Estimated by a model fitted to DFT

According to estimated HSE06, a vacancy on the Hf sublattice as a nearest neighbour of In at a site normally held by Hf in monoclinic HfO2 (P21/c) (remark: shallow levels aren't counted) has an energy of the +1/0 transition above the valence band top of 0.66 eV. According to ML-estimated HSE06, the C_Be-C_O complex in bromellite (BeO) (remark: shallow levels aren't counted) has a transition level for +1/0 relative to the VBM of 3.26 eV. At the ML-estimated r2SCAN level, B_int [+3] in cuprite Cu2O shows a migration barrier of 0.89 eV. At the ML-HSE06 level, a nearest-neighbor pair of a Mo vacancy and As in place of one Mo atom in bulk 2H-MoS2 (remark: shallow levels aren't counted) shows a ε(-2/-3) measured down from the conduction band edge of 0.16 eV. According to ML-predicted HSE06, the first-neighbour pair formed by the Mo_Zr substitutional defect and a single La atom replacing Zr in monoclinic ZrO2 (remark: shallow levels aren't counted) has a +2/+1 thermodynamic level below the CBM of 4.8 eV. At the ML-HSE06 level, substitutional calcium on the zinc sublattice next to substitutional magnesium on the zinc sublattice in zinc-blende ZnS shows a binding energy with the Fermi level at the conduction band's bottom of 0.02 eV. According to estimated HSE06, the Co_i-H_i complex in HfZrO4 (Pc) (an ordered alloy) has an energy lowering upon pairing, Co_i(+1) + H_i(+1) → Co_i–H_i(+2) of -0.01 eV. At the ML-estimated HSE06 level, Cl on As's site next to interstitial Ni in zinc-blende BAs shows a binding energy (positive if they attract) (Cl_As(+1) + Ni_i(0) → Cl_As–Ni_i(+1)) of 0.26 eV. According to ML-estimated HSE06, Ca on Sn's site next to Sb on Sn's site in rutile SnO2 has a binding energy associated with Ca_Sn(-2) + Sb_Sn(+1) → Ca_Sn–Sb_Sn(-1) of 1.01 eV. At the ML-predicted HSE06 level, Ba in place of one Zn atom paired with Nb in place of one Zn atom in wurtzite ZnO shows a binding energy associated with Ba_Zn(0) + Nb_Zn(+2) → Ba_Zn–Nb_Zn(+2) of 0.1 eV. At the ML-predicted HSE06 level, a Li atom at an interstitial site beside Sb at a Ge site in rutile GeO2 shows a complex binding energy, Sb_Ge(+1) + Li_i(+1) + 2 e⁻ → Sb_Ge–Li_i(0) of -0.19 eV. According to ML-estimated HSE06, one Ti atom in place of a host Al atom as a nearest neighbour of the Cu interstitial in α-Al2O3 has a binding energy (positive if they attract) (Fermi level at the valence band's top) of -1.2 eV. At the ML-HSE06 level, Ca at a site normally held by Al paired with the Mn_Al substitutional defect at nearest-neighbour distance in wurtzite AlN (P63mc) (remark: shallow levels aren't counted) shows an energy of the 0/-1 transition above the valence band top of 1.86 eV. At the ML-r2SCAN level, the 0 state of interstitial Zr atoms in Si (Fd-3m) (diamond-cubic) shows a hopping barrier for long-range diffusion of 2.22 eV. At the ML-HSE06 level, the K interstitial and interstitial Li on neighbouring sites in diamond (C) shows a defect-pair binding energy for K_i(+1) + Li_i(0) → K_i–Li_i(+1) of 1.03 eV. At the ML-hybrid DFT (HSE06) level, a complex of zirconium replacing cadmium and a vanadium interstitial defect in cadmium(II) telluride (remark: shallow levels aren't counted) shows a transition level above valence band (+3/+2) of 0.79 eV.